# Approximate values from a learned model (not simulated directly)

* amorphous 78.8SiO2-21.2Sc2O3 (mol%): an ML model of a learned potential dens. 2.65 g/cm3
* amorphous Mg46Si41Y13 oxide: an ML model of a learned potential dens. 3.10 g/cm3
* amorphous Sc40Se35Al25 oxide: an ML model of a learned potential dens. 3.63 g/cm3
* amorphous 70.1SiO2-14.9Al2O3-14.9Y2O3 (mol%): an ML model of a learned potential dens. 3.05 g/cm3
* amorphous As8Ga5Se87: an ML model of a learned potential dens. 4.17 g/cm3
* amorphous Se49Al27Sr24 oxynitride with 6% N: an ML model of a learned potential dens. 3.74 g/cm3
* amorphous Ga19Sb7Ge3S71: an ML model of a learned potential dens. 3.01 g/cm3
* amorphous As82Al13Y5 oxynitride with 11% N: an ML model of a learned potential dens. 3.76 g/cm3
* amorphous Ge30As7S43Te20: an ML model of a learned potential dens. 3.69 g/cm3
* amorphous Si15Se6S79: an ML model of a learned potential dens. 1.93 g/cm3
* amorphous Si69Mg24Ti7 oxynitride with 33% N: an ML model of a learned potential dens. 2.73 g/cm3
* amorphous S21Si6Se73: an ML model of a learned potential dens. 3.48 g/cm3
* amorphous Si0.74Al0.23Sc0.03O1.034N0.557: an ML model of a learned potential dens. 2.70 g/cm3
* amorphous Si24Te57Se19: an ML model of a learned potential dens. 4.31 g/cm3
* amorphous Ge18Si9Se73: an ML model of a learned potential dens. 3.65 g/cm3
* amorphous 73.4Al2O3-10.1La2O3-16.5TiO2 (mol%): an ML model of a learned potential dens. 3.56 g/cm3